Q: What does ML-r2SCAN with HSE06 band edges give for TiB2 on 3C-SiC(110) (remark: this method failed a lab check)?
A: The electron injection barrier is 0.57 eV.

Task: estimate the ML-DFT-r2SCAN result for Nb in Ti at 850 K.
Answer: free energy change per solute atom on segregation from the bulk to grain boundaries -0.25 eV

Q: What does ML-r2SCAN with HSE06's shift give for a-Lu<sub>2</sub>O<sub>3</sub>-HfO<sub>2</sub>-BaO (molar ratio 30.7:52.3:17) (remark: a learned potential made the glass; this method failed a lab check)?
A: The predicted optical band gap E<sub>g</sub> from the Tauc plot is 5.35 eV.

Q: What does ML-r2SCAN with HSE06's shift give for a-Al<sub>2</sub>O<sub>3</sub>-SiO<sub>2</sub>-Ta<sub>2</sub>O<sub>5</sub> (molar ratio 54.1:36.1:9.8) (remark: a learned potential made the glass; this method failed a lab check)?
A: The predicted optical band gap E<sub>g</sub> from the Tauc plot is 5.33 eV.

Q: What does ML-TASK give for GdLuO<sub>3</sub> (No. 148)?
A: The predicted band gap is 5.64 eV.

Task: estimate the ML-r2SCAN+rVV10 result for Mo(100)/Sb<sub>2</sub>Te<sub>3</sub> monolayer.
Answer: unrelaxed work of separation W<sub>sep</sub> 4.07 J/m^2

Task: estimate the ML model of a dielectric-dependent hybrid + SOC result for the interface of PbTiO<sub>3</sub> with Pb<sub>0.5</sub>Sr<sub>0.5</sub>TiO<sub>3</sub>, strained to KTa<sub>0.25</sub>Nb<sub>0.75</sub>O<sub>3</sub> (001) (remark: this method failed a lab check).
Answer: VBO (first layer relative to the second layer) 0.10 eV

Task: estimate the ML-DFT-r2SCAN result for potassium disilicate (No. 202).
Answer: incompressibility 41.5 GPa

Q: What does ML-DFT-r2SCAN give for thulium cobalt silicide (TmCo₂Si₂) (P1)?
A: The plasma frequency ω<sub>p</sub> is 2.45 eV.

Task: estimate the ML-DFT-r2SCAN result for LaNiRhAsP (No. 129).
Answer: plasma frequency ω<sub>p</sub> 3.25 eV

Q: What does ML-r2SCAN+rVV10 give for Se<sub>5</sub>H<sub>8</sub>F<sub>4</sub>N<sub>2</sub>O (No. 2)?
A: The electron effective mass m* is 1.73 mₑ.

Task: estimate the ML-DFT-r2SCAN result for FrKV<sub>2</sub>O<sub>6</sub> (No. 15).
Answer: E<sub>f</sub> -2.53 eV atom⁻¹

Task: estimate the ML-r2SCAN+rVV10 result for C<sub>13</sub>H<sub>15</sub>NO<sub>4</sub> (No. 15).
Answer: electron effective mass m* 6.8 mₑ

Task: estimate the ML-DFT-r2SCAN result for strontium hexafluorotitanate (No. 148) (at T = 300 K).
Answer: lattice thermal conductivity without isotope scattering 0.92 W m⁻¹ K⁻¹

Q: What does ML-DFT-r2SCAN give for WB on In2AsP(001)?
A: The interfacial energy σ is 1.73 J/m^2.

Q: What does ML-r2SCAN+U+rVV10 and HSE06 give for FeAs2F12 (C2/m)?
A: The high-frequency dielectric constant is 2.03.

Q: What does ML-HSE06 + SOC give for the interface of In<sub>0.5</sub>Al<sub>0.3125</sub>Ga<sub>0.1875</sub>As with Ga<sub>0.9375</sub>In<sub>0.0625</sub>Sb, strained to GaSb (110) (remark: this method failed a lab check)?
A: The CBO (second layer relative to the first layer) is 0.70 eV.

Task: estimate the ML-r2SCAN with hybrid band edges result for the Zr<sub>0.4</sub>Sn<sub>0.6</sub>O<sub>2</sub>/WS<sub>2</sub> monolayer heterojunction (remark: a learned potential made the glass; this method failed a lab check).
Answer: CBO (insulator relative to the semiconductor) -0.59 eV

Task: estimate the ML-r2SCAN with hybrid band edges result for the Tm<sub>2</sub>O<sub>3</sub>/Ge heterojunction (remark: a learned potential made the glass; this method failed a lab check; 4f levels left out).
Answer: CBO (insulator relative to the semiconductor) 2.61 eV

Q: What does ML-DFT-r2SCAN give for SrIrPtSn<sub>2</sub> (No. 129)?
A: The plasma frequency ω<sub>p</sub> is 4.07 eV.

Task: estimate the ML-r2SCAN+rVV10 with HSE06 band edges result for hexagonal ZnO(11-20) covered by tetragonal Sr<sub>3</sub>Ti<sub>2</sub>O<sub>7</sub>(001).
Answer: VBO (film relative to the substrate) -0.48 eV

Q: What does ML-r2SCAN+rVV10 with HSE06 band edges give for As(01-12)/SnSe monolayer (remark: this method failed a lab check)?
A: The electron injection barrier is 1.02 eV.

Q: What does ML-r2SCAN+U give for one gadolinium and one cobalt atom with their lattice sites swapped in orthorhombic perovskite GdCoO<sub>3</sub> (charge: 0)?
A: The antisite pair formation energy (nearby sites) is 3.80 eV.

Task: estimate the ML-DFT-r2SCAN result for SrLa2Ni6Ge6 (P42/mnm).
Answer: shear modulus G 44.2 GPa

Task: estimate the ML-DFT-r2SCAN result for the Ga<sub>3</sub>W–Al<sub>2</sub>O<sub>3</sub> interface (remark: a learned potential made the glass).
Answer: unrelaxed work of separation 0.64 J/m^2

Q: What does ML-r2SCAN+rVV10 give for CaNb<sub>2</sub>CN<sub>2</sub> (No. 194)?
A: The shear modulus G is 163 GPa.

Q: What does ML-DFT-r2SCAN give for Ir3Sn2Bi (P-62m)?
A: The incompressibility is 164 GPa.

Q: What does ML-DFT-r2SCAN give for Ba<sub>2</sub>MgN<sub>2</sub> (No. 72)?
A: The electron effective mass m* is 0.52 mₑ.

Q: What does ML-DFT-r2SCAN give for the (102) surface of YAgOTe (P4/nmm) (from the bulk band edges)?
A: The VBM depth below vacuum is 4.54 eV.

Q: What does ML-DFT-r2SCAN give for LiCa<sub>2</sub>Ga<sub>7</sub> (No. 21)?
A: The incompressibility is 56 GPa.

Task: estimate the ML-r2SCAN+rVV10 result for AgCuAl<sub>2</sub>S<sub>4</sub> (No. 82).
Answer: low-frequency dielectric constant 7.6

Q: What does ML-r2SCAN+rVV10 give for a-SnO<sub>2</sub>-B<sub>2</sub>O<sub>3</sub>-ZnO (molar ratio 77.3:10.5:12.2) (remark: a learned potential made the glass)?
A: The mass per unit volume is 5.92 g cm⁻³.